Estimated by a model fitted to DFT

Formula & Space group & System & Method & Remark & Result \\
\hline
AlN & P63mc & Ni migration by the interstitial mechanism, wurtzite, charge +1 & ML-r2SCAN & - & diffusion barrier 1.08 eV \\
ZrO2 & P21/c & interstitial yttrium diffusion, monoclinic, charge +1 & surrogate r2SCAN & - & long-range migration barrier 2.24 eV \\
In2O3 & Ia-3 & interstitially diffusing C in charge state +4, bixbyite & ML-estimated r2SCAN & - & diffusion barrier 1.74 eV \\
diamond-cubic Ge & Fd-3m & Bi-on-Ge substitution and Te substituting for Ge on neighbouring sites & ML-HSE06 & - & binding energy at E_F = mid-gap -0.41 eV \\
3C-SiC & - & first-neighbour pair formed by the Pt_Si substitutional defect and Al on the Si sublattice & ML-HSE06 & shallow levels aren't counted & transition level below conduction band (+1/0) 1.87 eV \\
bulk hexagonal BN & - & Be occupying one B site and the Ni-on-B substitution side by side & ML-HSE06 & - & reaction energy gain for Be_B(-1) + Ni_B(0) → Be_B–Ni_B(-1) 0.37 eV \\
monoclinic HfO2 & - & vanadium in an interstitial position complexed with a tungsten-for-hafnium substitution & estimated HSE06 & shallow levels aren't counted & transition level above valence band (+2/+1) 3.25 eV \\
rutile GeO2 & - & Zn on the Ge sublattice as a nearest neighbour of C on the O sublattice & estimated HSE06 & - & binding energy (positive if they attract) (C_O(+4) + Zn_Ge(-2) → C_O–Zn_Ge(+2)) 4.5 eV \\
α-quartz SiO2 & P3221 & complex of Ge at a site normally held by Si and the Li_Si substitutional defect at nearest-neighbour separation & estimated HSE06 & shallow levels aren't counted & transition level above valence band (-1/-2) 3.71 eV \\
Y3Al5O12 & Ia-3d & Lu migration by the interstitial mechanism, garnet, charge +3 & estimated HSE06 & - & migration barrier 1.45 eV \\
anatase TiO2 & I41/amd & interstitial Na next to interstitial vanadium (V, which isn't a vacancy) & surrogate HSE06 & - & binding energy (positive if they attract) (Fermi level at mid-gap) -0.12 eV \\
fluorite-type NiSi2 & - & Ba on Ni moving with a neighbouring V_Ni & ML-predicted r2SCAN & - & hopping barrier for long-range diffusion 3.17 eV \\
ZnTe & - & +2 state of substitutional F on the Te sublattice diffusing with a Te vacancy, zinc-blende & surrogate r2SCAN & - & kinetic barrier to long-range diffusion 1.67 eV \\
Si-I & - & carbon atom occupying a silicon site next to scandium substituting for silicon & ML-HSE06 & - & E_B (neutral) 0.91 eV \\
zinc-blende ZnSe & - & Ru(i) [+3] & ML-predicted HSE06 & - & kinetic barrier to long-range diffusion 1.16 eV \\
CoSi2 & Fm-3m & vacancy-mediated C diffusion, fluorite-type, on Co's site, paired with a vacancy of Co & ML-estimated r2SCAN & - & migration barrier 2.98 eV \\
cubic GaP & - & Li on Ga's site next to Li on Ga's site & ML-estimated HSE06 & shallow levels aren't counted & 0/-1 level relative to the VBM 0.44 eV \\
MgO & Fm-3m & N at an interstitial site with the Ga_Mg substitutional defect as its nearest neighbour & ML-HSE06 & shallow levels aren't counted & 0/-1 charge-state transition energy above the VBM 5.9 eV \\
zinc-blende InP & - & strontium on the indium site beside arsenic on the indium site & ML-HSE06 & shallow levels aren't counted & 0/-1 transition level relative to the CBM (downward) 0.19 eV \\
wurtzite ZnO & P63mc & O vacancy beside a P_O substitution & surrogate HSE06 & shallow levels aren't counted & (+3/+2) level measured from the valence band maximum 0.23 eV \\
C-type Sc2O3 & - & complex of a S atom occupying an O site and a H atom at an interstitial site & ML-HSE06 & - & energy released by the reaction S_O(0) + H_i(-1) → S_O–H_i(-1) 0.24 eV \\
wurtzite GaN & - & vacancy of Ga next to interstitial Co & ML-HSE06 & shallow levels aren't counted & 0/-1 ionization level above the VBM 1.94 eV \\
SiGe, ordered as zinc blende (the real alloy is random) & - & P_Ge-Pt_Si pair & ML-estimated HSE06 & shallow levels aren't counted & +1/0 ionization level above the VBM 0.28 eV \\
Hf0.5Zr0.5O2 in hafnia's polar orthorhombic form, with Hf and Zr in alternate (001) planes & - & Zr_O-N_i pair & ML-predicted HSE06 & - & fixed-charge binding energy for Zr_O(+2) + N_i(-1) → Zr_O–N_i(+1) 2.11 eV \\